We used a machine-learned model to estimate what the named method would give for every value below; these are not calculations or measurements. Some random noise has been added.

Result for the Au(111)/Sc2O3(110) (bixbyite structure) boundary decorated with O at an areal density of 9.5 nm^-2 (remark: this method failed a lab check: a work of adhesion's change between two substrates), ML-r2SCAN+rVV10 level, relaxed work of separation (cost per unit area of detaching the film, with the impurity on the more favourable face): 1.3 J/m2.
In the case of P occupying one Ge site and Hf occupying one Ge site on neighbouring sites in germanium, the neutral-pair binding energy (positive when the pair is more stable than its separate neutral parts) from ML-HSE06 is about 1.48 eV.
[ML-HSE06] The defect-defect binding energy for Pd on a host lattice site in the first coordination shell of the Al_Ge substitutional defect in Ge (Fd-3m) (remark: all defects neutral) is 0.26 eV.
ML-HSE06 binding energy (separated minus paired, all defects neutral) for germanium containing one Co atom in place of a host Ge atom and a single Ti interstitial as nearest neighbours: 2.5 eV.
For a system consisting of one C atom in an interstitial position directly beside Se occupying one N site in wurtzite GaN, the ML-HSE06 binding energy (drop in energy from two distant neutral defects to one neutral pair) is 1.5 eV.
Note on an interface between WGe2 and Si(001) containing Ga occupying one Si site (remark: an idealized interface): segregation energy (minimum dopant energy over interface sites minus its energy within the semiconductor) with ML-r2SCAN is about -0.76 eV.
ML-r2SCAN+rVV10 puts the relaxed film-substrate work of separation for the Al(001)/C49-type TiSi2(001) junction incorporating S at 9.5 atoms per nm² (remark: this method has passed no lab check, and failed one on pairs that react) at 0.81 J/m².
[ML-r2SCAN+rVV10] The separation energy per unit area (after relaxation, impurity kept on the side that minimizes the energy) for the Ca(001)-on-aluminium diboride-type ScB2(10-11) interface carrying an amount of F equivalent to 0.75 ML (remark: this method has passed no lab check, and failed one on pairs that react) is 1.64 J/m².
Within ML-HSE06, the binding energy (neutral pair relative to its separate neutral parts, positive if bound) for one Na atom in an interstitial position adjacent to a vacancy left by a missing O atom in SrTiO3 (I4/mcm) comes to 0.68 eV.
For the segregation energy (dopant energy at the best interface site minus that inside the semiconductor) for an interstitial Fe atom at the buried interface of NiSi-covered SiGe(001) (remark: an idealized interface), the ML-r2SCAN value is -2.16 eV.
Entry for the Al(001)/LaScO3(100) (orthorhombic perovskite structure) interface with 1/4 ML of Cl (remark: not checked against measurements): ML-r2SCAN relaxed film-substrate work of separation = about 0.90 J/m².
